These calculated values have been blurred a little, so none is exact

Calculations on the O_i defect and Zr substituting for Ga side by side in monoclinic Ga2O3 with approximate HSE06 yield a binding energy (positive if they attract) (Zr_Ga(+1) + O_i(-2) → Zr_Ga–O_i(-1)) of 2.29 eV.
Calculations on interstitial H beside a missing N atom in wurtzite AlN with approximate HSE06 (remark: at or just beyond a band edge in HSE06) yield a transition level above valence band (-2/-3) of 5.98 eV.
Calculations on the N_O-W_In complex in crystalline InGaZnO4, with Ga and Zn ordered in rows with approximate HSE06 (remark: N_O–W_In(+7) has rearranged away from the named sites; N_O–W_In(+7) may not be converged; N_O(+5) may not be converged; W_In(+3) may not be converged) yield a Fermi-level-dependent binding energy at the valence band's top of -2.49 eV.
Calculations on In on Hf's site next to Ti on Hf's site in monoclinic HfO2 with approximate HSE06 yield a reaction energy gain for In_Hf(0) + Ti_Hf(0) → In_Hf–Ti_Hf(0) of -0.07 eV.
Calculations on interstitially diffusing Co with charge 0 in SiC in F-43m (3C, unpaired electrons: 1) with approximate r2SCAN yield a hopping barrier for long-range diffusion (in all three dimensions) of 2.85 eV.
With approximate r2SCAN, we obtain for F on the O site paired with a O vacancy with charge +3 in BeO (wurtzite) (remark: The guest and the vacancy have formal charges of one sign, so they may repel, and be kept together only by the definition) a long-range migration barrier (within the (0 0 1) plane) of 2.22 eV.
Calculations on the Hf_Al-Hf_Al pair in rhombohedral perovskite LaAlO3 with approximate HSE06 (remark: the host may rearrange around Hf_Al–Hf_Al(0)) yield a +2/0 level below the conduction band minimum of 0.16 eV.
With approximate HSE06, we obtain for a nearest-neighbor pair of a vacant Zr site and a V_O vacancy in monoclinic ZrO2 in P21/c (remark: the host may rearrange around v_O–v_Zr(0); the host may rearrange around v_Zr(-2); v_Zr can rearrange into a lower defect) a complex binding energy for total charge 0 of 2.26 eV.
With approximate HSE06, we obtain for the nearest-neighbour pair of the V_O defect and one F atom in place of a host O atom in rutile GeO2 an energy of the +1/0 transition above the valence band top of 3.4 eV.
With approximate HSE06, we obtain for a Cl atom at an interstitial site beside a Se atom occupying a Si site in silicon a pair binding energy (Se_Si(0) + Cl_i(0) → Se_Si–Cl_i(0)) of 1.64 eV.
With approximate HSE06, we obtain for a single Zr vacancy with one W atom in place of a host Hf atom as its nearest neighbour in HfZrO4 in Pc (an ordered alloy) (remark: some electrons of W_Hf–v_Zr(-7) may be the host's own; W_Hf–v_Zr(-7) may not be converged; a level of W_Hf–v_Zr may be missing) a position of the -4/-7 level above the VBM of 5.56 eV.
Calculations on P substituting for N next to the Ga vacancy in wurtzite GaN with approximate HSE06 (remark: P_N–v_Ga can rearrange into a lower defect) yield a binding energy (positive if they attract) (P_N(0) + v_Ga(-3) → P_N–v_Ga(-3)) of 1.16 eV.
With approximate HSE06, we obtain for a nearest-neighbor pair of Hf on the Al site and Ga substituting for Al in θ-Al2O3 a binding energy (positive if they attract) (Ga_Al(0) + Hf_Al(-1) → Ga_Al–Hf_Al(-1)) of 0.27 eV.
With approximate r2SCAN, we obtain for Ag in interstitial configuration [+1] in CaF2 in Fm-3m (fluorite-type) (remark: r2SCAN's barrier changed by -0.33 eV from the smaller supercell to the larger, so it may not be converged in the cell's size) a migration energy (in all three dimensions) of 2.17 eV.
Calculations on N interstitial in the -3 charge state in bixbyite Y2O3 with approximate HSE06 (remark: In r2SCAN a form with the displaced host atom further from the guest, or the host further rearranged, lies up to 0.3 eV below the lowest compact form) yield a migration enthalpy (in all three dimensions) of 1.72 eV.
With approximate HSE06, we obtain for substitutional rhenium on the molybdenum sublattice paired with a vacancy on the molybdenum site in bulk 2H-MoS2 (remark: the donor level of Re_Mo is probably too deep) a binding energy with pair and constituents neutral of 1.05 eV.
Calculations on a nearest-neighbor pair of a vacancy on the O site and Al substituting for Mg in rock-salt MgO with approximate HSE06 (remark: at or just beyond a band edge in HSE06) yield a location of ε(+1/0) above the valence band edge of 6.96 eV.
With approximate HSE06, we obtain for a complex of a B vacancy and a missing N atom in h-BN in P63/mmc (remark: the host may rearrange around v_B–v_N(+2); v_B can rearrange into a lower defect) a binding energy with the Fermi level at the valence band's top of 3.23 eV.
With approximate HSE06, we obtain for interstitial Zr diffusion in InP in F-43m (zinc-blende, charge +4) an activation energy for migration (in all three dimensions) of 2.01 eV.
With approximate HSE06, we obtain for a vacancy of O next to a vacancy of Si in α-quartz SiO2 a binding energy in the neutral charge state of 4.98 eV.
Calculations on C at an interstitial site and the Sn_C substitutional defect side by side in diamond (C) with approximate HSE06 (remark: Sn_C–C_i(+2) may not be converged; Sn_C–C_i(+1) may not be converged; at or just beyond a band edge in HSE06) yield a transition level for +2/+1 relative to the VBM of -0.28 eV.
Calculations on an O atom at an interstitial site beside an Y atom occupying a La site in hexagonal La2O3 in P-3m1 with approximate HSE06 yield a binding energy (attraction positive) for Y_La(0) + O_i(-2) → Y_La–O_i(-2) of -0.07 eV.
With approximate r2SCAN, we obtain for Au interstitial [+1] in wurtzite ZnO a migration barrier (in all three dimensions) of 0.94 eV.
Calculations on Mg on Ti's site in rutile (TiO2) with approximate HSE06 (remark: sensitive to the host's soft mode) yield a transition level above valence band (0/-2) of 0.24 eV.